Estimates from a network trained on simulations for possibly hypothetical materials

Calculations on Pt<sub>2</sub>PbO<sub>6</sub> (space group P4/mmm) with ML-HSE06 yield an estimated electronic band gap of 0.84 eV.
Calculations on C<sub>5</sub>H<sub>16</sub>CrN<sub>2</sub>O<sub>4</sub> (space group P-1) with ML-r2SCAN+rVV10 yield a hole effective mass m<sub>h</sub>* of 23.3 m0.
With ML-r2SCAN+rVV10, we obtain for CuAu(101) on KTaO3(110) (cubic perovskite structure) (remark: this method failed a lab check) an interface separation energy of 0.71 J/m2.
With ML-r2SCAN+rVV10, we obtain for a-SiTaON (23.4 at.% Si, 12.6 at.% Ta, 35.2 at.% O and 28.8 at.% N) (remark: a learned potential made the glass) an energy of formation ΔE<sub>f</sub> of -2.05 eV/atom.
Calculations on amorphous silicon yttrium titanium oxide (Si<sub>0.7</sub>Y<sub>0.24</sub>Ti<sub>0.06</sub>O<sub>1.88</sub>) with ML-r2SCAN+rVV10 (remark: a learned potential made the glass) yield an energy of formation ΔE<sub>f</sub> of -3.19 eV/atom.
With ML-r2SCAN+rVV10, we obtain for Bi<sub>7</sub>Sc<sub>4</sub>Te<sub>6</sub>S<sub>15</sub>(211) (space group I4/mcm) a WF of 5.02 eV.
With ML-HSE06 + SOC, we obtain for MgS<sub>1−x</sub>Se<sub>x</sub> (x = 0.125)/Cd<sub>0.0625</sub>Mg<sub>0.9375</sub>S<sub>0.5625</sub>Se<sub>0.4375</sub>, (001) orientation, at the in-plane lattice constant of Zn<sub>0.25</sub>Mg<sub>0.75</sub>S (remark: this method failed a lab check) a VBO (MgS<sub>0.875</sub>Se<sub>0.125</sub> relative to Cd<sub>0.0625</sub>Mg<sub>0.9375</sub>S<sub>0.5625</sub>Se<sub>0.4375</sub>) of -0.41 eV.
Calculations on the Ag(111)/ML MoSe<sub>2</sub> contact with ML-r2SCAN+rVV10 with HSE06 band edges (remark: this method failed a lab check) yield a Schottky barrier height for electrons of 0.46 eV.
Calculations on Pt2Ga3 on CdTe(001) with ML-r²SCAN yield an interfacial energy γ of 0.74 J/m2.
Calculations on amorphous Ge42Zn33W18S7 oxide with ML-r2SCAN with HSE06's shift (remark: a learned potential made the glass; this method failed a lab check) yield an estimated E<sub>Tauc</sub> of 4.40 eV.
Calculations on a neutral vacant Pt site in Pt<sub>3</sub>Ta<sub>6</sub>C<sub>7</sub> (space group P-3m1) (Pt-rich growth conditions) with ML-r²SCAN yield a defect formation energy of 0.69 eV.
With ML-r²SCAN, we obtain for Mn<sub>2</sub>Ti<sub>2</sub>YbLi<sub>2</sub>As<sub>4</sub> (space group P4/mmm) an estimated electronic band gap of 0.00 eV.
With ML-r²SCAN, we obtain for N<sub>53</sub>O(110) (space group F-43m) a surface formation energy of 0.34 J/m2.
Calculations on the In(001)/ML α-In<sub>2</sub>Se<sub>3</sub> (tetrahedral In down) contact with ML-r2SCAN+rVV10 with HSE06 band edges (remark: this method failed a lab check) yield a Schottky barrier height for electrons of 0.15 eV.
With ML-r²SCAN, we obtain for crystalline Mo<sub>3</sub>WN<sub>4</sub>/a-Al<sub>2</sub>O<sub>3</sub> (remark: a learned potential made the glass; this method failed a lab check) a WF_eff of 4.26 eV.
Calculations on PdK<sub>5</sub>S<sub>2</sub>Br<sub>3</sub>O<sub>9</sub> (space group Amm2) with ML-HSE06 yield a high-frequency dielectric constant ε<sub>∞</sub> of 2.53.